Estimates, from a fitted model

# ML-estimated hardness [gigapascals]; ML-estimated mean atomic volume [Å³]; ML-estimated linear expansion coefficient [10⁻⁶/K]; ML-estimated thermal conductivity k [W/(m K)]; ML-estimated formation enthalpy [eV per atom]
AgCeS$_{3}$Zn: 2.13, 21.9, 11.7, 0.97, -1.38
In$_{8}$Li$_{4}$Y$_{3}$: 1.79, 22.5, 19.5, 27.6, -0.50
PSbTe: 1.71, 27.0, 13.8, 1.81, -0.05
HfNi13: 3.06, 11.50, 12.0, 40.5, -0.17
IrB4: 24.6, 8.16, 6.4, 30.2, -0.18
C$_{3}$HfMgMo: 13.8, 11.49, 7.4, 13.6, -0.41
LaNi$_{0.8836}$Pd$_{0.0564}$: 2.05, 23.2, 14.1, 11.1, -0.32
Co$_{1.34}$Cr$_{0.66}$FeGe: 6.5, 11.78, 12.1, 9.1, -0.21
Mn$_{2.66}$PdRh$_{4}$B$_{2}$ (space group P4/mbm): 6.5, 12.38, 11.2, 14.5, -0.41
GaNa (space group P2$_{1}$/c): 1.73, 22.3, 35.4, 4.69, -0.17
CrGaNi: 3.89, 12.54, 14.2, 11.7, -0.24
Hf$_{2}$P: 10.5, 18.13, 8.5, 14.9, -1.11
CuRb$_{3}$S$_{9}$Te: 1.40, 27.3, 27.8, 0.69, -0.62
Cr$_{3}$Pd$_{4}$: 3.17, 14.43, 12.4, 22.3, -0.12
Sn$_{0.97}$Co$_{0.03}$Si$_{2}$: 6.3, 23.7, 4.6, 15.0, 0.06
Ta$_{0.4}$Ti$_{0.6}$GdVMoW: 4.89, 18.35, 7.2, 15.0, -0.06
Ni$_{2.95}$Zn$_{0.05}$Te: 3.47, 14.00, 14.5, 15.3, -0.19
Nb$_{1.9}$Co$_{1.1}$: 9.6, 15.21, 9.0, 13.4, -0.12
C$_{2}$CoMo: 17.1, 9.44, 6.7, 28.6, -0.06
Zr$_{0.48}$V$_{0.52}$N: 18.9, 10.40, 9.2, 13.8, -1.49
In$_{0.8}$Pb$_{0.2}$: 0.341, 27.1, 28.2, 36.8, -0.04
ZnPd<sub>5</sub>I: 2.24, 16.92, 14.4, 29.8, -0.35
V<sub>2</sub>GaC: 6.0, 11.96, 9.3, 31.2, -0.49
Hf$_{2}$MnV$_{3}$: 7.0, 16.13, 8.2, 9.2, -0.15
Ta$_{3.3}$V$_{1.7}$Si$_{3}$: 15.6, 14.83, 8.0, 15.1, -0.61
ScNbTa: 2.99, 20.0, 7.0, 16.7, -0.03
NSb (space group Fm$\bar{3}$m): 4.71, 15.34, 12.7, 18.0, 0.41
Au$_{3}$Si: 3.00, 16.42, 16.6, 29.5, -0.03
FeO$_{4}$Pt$_{2}$: 9.2, 11.36, 6.2, 11.0, -0.99
FeNaO$_{4}$: 1.51, 13.80, 33.6, 2.82, -1.08
Cu$_{5}$InSe$_{4}$: 1.44, 19.40, 15.5, 0.97, -0.29
GdIr$_{3}$Sn: 6.4, 17.82, 8.0, 10.0, -0.58